Surrogate-model predictions

compound  space group  case  functional  result
SiGe, ordered as zinc blende (the real alloy is random)  -  Ba on Si's site next to Sn on Ge's site  ML-estimated HSE06  binding energy of the 0 complex 0.32 eV
β-Ga2O3  -  interstitial Fe in the first coordination shell of the Cu_i defect  estimated HSE06  binding energy (positive if they attract) (between neutral defects) 0.38 eV
α-quartz SiO2  -  K on Si's site next to interstitial F  estimated HSE06  fixed-charge binding energy (q = +2) 1.64 eV
wurtzite GaN  -  complex of P substituting for Ga and a S atom occupying a N site  ML-predicted HSE06  binding energy (positive if they attract) (between neutral defects) 0.91 eV
zinc-blende GaAs  -  first-neighbour pair formed by Ti occupying one Ga site and a vacancy on the As sublattice  ML-HSE06  binding energy for Ti_Ga(0) + v_As(-1) → Ti_Ga–v_As(-1) 0.76 eV
zinc-blende ZnSe  -  Sn_Zn substitutional defect adjacent to the Li_i defect  ML-predicted HSE06  complex binding energy with E_F at mid-gap -0.54 eV
rutile SnO2  -  C on Sn's site next to interstitial Cr  ML-predicted HSE06  binding energy (positive if they attract) (between neutral defects) 2.11 eV
In0.5Ga0.5As, with In and Ga in alternate (001) planes (the real alloy is mostly random)  -  Cu on In's site next to a vacancy of In  ML-HSE06  binding energy for Cu_In(-1) + v_In(-1) → Cu_In–v_In(-2) 0.23 eV
wurtzite ZnO  P63mc  complex of the La_Zn substitutional defect and the Ta_Zn substitutional defect at nearest-neighbour separation  surrogate HSE06  charge-conserving binding energy for La_Zn(+1) + Ta_Zn(+1) → La_Zn–Ta_Zn(+2) -0.31 eV
HfSiO4  I41/amd  chlorine atom at an interstitial site beside silver in place of one silicon atom  ML-predicted HSE06  binding energy (positive if they attract) (between neutral defects) 3.71 eV
romarchite (SnO)  -  first-neighbour pair formed by substitutional Y on the Sn site and a single Mn atom replacing Sn  ML-estimated HSE06  energy gain upon Mn_Sn(0) + Y_Sn(+1) → Mn_Sn–Y_Sn(+1) 0.23 eV
silicon  -  Pt_Si-Cl_i complex  ML-predicted HSE06  energy lowering upon pairing, Pt_Si(-1) + Cl_i(0) → Pt_Si–Cl_i(-1) 1.37 eV
ferroelectric orthorhombic HfO2  -  Mn on Hf's site next to Ta on Hf's site  ML-predicted HSE06  reaction energy gain for Mn_Hf(+2) + Ta_Hf(+1) → Mn_Hf–Ta_Hf(+3) -0.15 eV
zinc-blende GaP  F-43m  complex of As substituting for P and the P vacancy  estimated HSE06  binding energy (positive if they attract) (As_P(0) + v_P(+1) → As_P–v_P(+1)) 0.2 eV
A-type La2O3  -  Mg on La's site next to S on O's site  ML-estimated HSE06  pair binding energy for a Fermi level at the conduction band's bottom 0.74 eV
monoclinic ZrO2  -  first-neighbour pair formed by one In atom in place of a host Zr atom and one Ag atom in place of a host Zr atom  ML-estimated HSE06  binding energy (positive if they attract) (Ag_Zr(-1) + In_Zr(-1) → Ag_Zr–In_Zr(-2)) 0.21 eV
Hf0.5Zr0.5O2 in hafnia's polar orthorhombic form, with Hf and Zr in alternate (001) planes  -  nearest-neighbor pair of an extra, interstitial K atom and a missing Hf atom  ML-predicted HSE06  binding energy with the Fermi level at the host's own trapped hole's level 1.8 eV
wurtzite AlN  -  K_Al-Si_N complex  ML-HSE06  binding energy with the Fermi level at the valence band's top 4.63 eV
InGaZnO4  P2/m  Na occupying one Ga site paired with a single Y atom replacing In at nearest-neighbour distance, an ordered alloy  estimated HSE06  energy gain upon Na_Ga(-2) + Y_In(0) → Na_Ga–Y_In(-2) 0.03 eV
4H-SiC  -  substitutional O on the Si sublattice beside Na substituting for C  ML-HSE06  energy lowering upon pairing, Na_C(+1) + O_Si(0) → Na_C–O_Si(+1) 4.15 eV
MgO  Fm-3m  La on Mg's site next to N on O's site  estimated HSE06  association energy for La_Mg(+1) + N_O(+1) → La_Mg–N_O(+2) -0.33 eV
theta-Al2O3  -  Mn on Al's site next to Ni on Al's site  estimated HSE06  pair binding energy for a Fermi level at the conduction band's bottom -0.69 eV
fluorite CaF2  -  P on F's site next to a vacancy of Ca  estimated HSE06  fixed-charge binding energy (q = +1) 4.44 eV
alpha-Ge  -  extra Ge atom between lattice sites paired with the Si-on-Ge substitution at nearest-neighbour distance  estimated HSE06  pair binding energy at total charge +2 0.26 eV
diamond  -  Sc_C-C_i pair  ML-predicted HSE06  defect-pair binding energy for Sc_C(0) + C_i(+1) → Sc_C–C_i(+1) 4.45 eV
zinc-blende InP  F-43m  Sr_In-W_In pair  ML-predicted HSE06  reaction energy gain for Sr_In(-1) + W_In(+3) → Sr_In–W_In(+2) 0.97 eV